Er5Si3 on Si(001), with segregated B by ML-r²SCAN → interface energy E$_{int}$ 0.61 J/m2
Co(0001)/monolayer GaSe contact by ML-r2SCAN+rVV10 with HSE06 band edges (remark: this method failed a lab check) → n-type barrier height 0.74 eV
Bi1 O4 V1 (Cmcm) by ML-r²SCAN (remark: without LO-TO splitting) → top zone-centre optical mode 926 cm-1
Cu3 Rh3 Si2 Sn1 (P$\bar{6}$) by ML-r²SCAN → modulus of rigidity (G) 58 GPa
Cl7 Fe2 K2 (Imma) by ML-r2SCAN+U+rVV10 → predicted E$_{gap}$ 0.68 eV
RaSeO3 (P21/m) by ML-r²SCAN → low-frequency dielectric constant 10.5
F2 Mn1 O2 (P2/c) by ML-r2SCAN+rVV10 → effective mass of a hole (m*$_{h}$) 13.4 m0
a-Co$_{0.71}$Al$_{0.19}$B$_{0.1}$ by ML-r²SCAN (remark: a learned potential made the glass; the modulus is about 15% above a fully relaxed glass's) → modulus of elasticity 158 GPa
As1 Cs1 Se2 (Pbca), F incorporated on the Se sublattice by ML-r2SCAN+rVV10 with HSE06 band edges (remark: further charges may be stable) → donor level (+1/0) above E$_{v}$ 0.82 eV
Ru(0001) on a LiYF$_{4}$(112) substrate by ML-r2SCAN+rVV10 (remark: this method failed a lab check) → work of interfacial separation per unit area 0.62 J/m2
Y4MgSc3Al12In12 (I4mm) by ML-HSE → predicted E$_{gap}$ 0.00 eV
Ge3 O13 Pt4 (Pmma), neutral O vacancy defect, μ_O at the O-rich limit by ML-r²SCAN → energy of formation 2.25 eV
As2 O5 (Fdd2) by ML-HSE → predicted E$_{gap}$ 4.49 eV
Ti with P in solid solution (550 K) by ML-r²SCAN → free energy of grain boundary segregation -0.68 eV
Br4 Cs2 Na1 Tl1 (P2/m) by ML-r2SCAN+rVV10 → effective mass of a hole (m*$_{h}$) 1.87 m0
C1 Hf1 (Fm$\bar{3}$m) by ML-r²SCAN → orientation-averaged linear expansion coefficient α(300 K) 5.4 10⁻⁶/K
Ge1 S1 Sc4 Te2 (P2/m) by ML-HSE → predicted E$_{gap}$ 0.00 eV
a-SiO$_{2}$/a-HfO$_{2}$ interface with TmO_x interlayer (Tm dose 10.9×10¹⁴ cm⁻²) by ML-r²SCAN (remark: a learned potential made the glass; this method failed a lab check; the HfO2 is largely crystalline) → ΔV$_{T}$ -0.244 V
non-crystalline Sr$_{0.26}$Sc$_{0.15}$Si$_{0.07}$Se$_{0.52}$ by ML-r2SCAN with HSE06's shift (remark: a learned potential made the glass; this method failed a lab check) → predicted Tauc bandgap E$_{g}$ 2.71 eV
GaSb/InP$_{0.6875}$Sb$_{0.3125}$ interface on GaSb(110) by ML-HSE06+SOC (remark: this method failed a lab check) → CBM of InP$_{0.6875}$Sb$_{0.3125}$ relative to GaSb -0.57 eV
ZrSc4Ga6Ni27Ru (R3m) by ML-r²SCAN → modulus of rigidity (G) 84 GPa
Rh (Fm$\bar{3}$m), dilute limit of Ge doping by ML-r²SCAN → solution enthalpy referenced to the pure solute element -0.80 eV
Sc2PtMg16 (R3m) by ML-r²SCAN → intraband plasma frequency 3.22 eV
B4 Cl19 Cs2 La1 Rb2 (P1) by ML-r2SCAN+rVV10 → conduction-band effective mass 48 m0